compound & space group & theory & remark & result \\
\hline
CaNaP & Pnma & ML-r2SCAN meta-GGA & - & vibrational Helmholtz energy A_vib at 298 K -11 meV per atom \\
Ba2GdCoO6 & C2/m & ML-r2SCAN+U & - & vibrational Helmholtz energy A_vib at 50 K 50 meV per atom \\
tetragonal CaMoO4 (001)/tetragonal LaOF (101) heterojunction & - & ML-r2SCAN+rVV10 with HSE06 band edges & - & conduction band step from the substrate to the film -2.6 eV \\
S12H4F6 & C2/c & ML-r2SCAN+rVV10 & - & estimated smallest valence-to-conduction band separation at the same k-point 2.2 eV \\
BaSrW2O8 & I-4 & ML-r2SCAN meta-GGA & - & valence-band density-of-states effective mass 9 m0 \\
CdIrO3 & R-3 & ML-r2SCAN shifted to the HSE06 gap & - & index of refraction n for 589 nm light 1.9 \\
KLi2AcAs2 & P-3m1 & ML-r2SCAN+rVV10 & - & electron effective mass along [001] 1.0 m0 \\
NiGa2Zn3 & Pn-3m & ML-r2SCAN meta-GGA & - & visible light transmission (VLT) through a 10 nm film 15 % \\
Li3AgNp2O9 & P-3m1 & ML-r2SCAN meta-GGA & - & electron DOS effective mass 18 m0 \\
SrZnSbH & P4/nmm & ML-r2SCAN shifted to the HSE06 gap with spin–orbit coupling & - & refractive index perpendicular to the c axis at 589 nm 4.0 \\
YCu2 & P63/mmc & ML-r2SCAN meta-GGA & - & spectral width of the hyperbolic regime 0.00 eV \\
Ag (111) on wolframite-structured InTaO4 (010) & - & ML-r2SCAN+rVV10 & this method failed a lab check & min(W_sep, 2γ_metal) 1.0 J m⁻² \\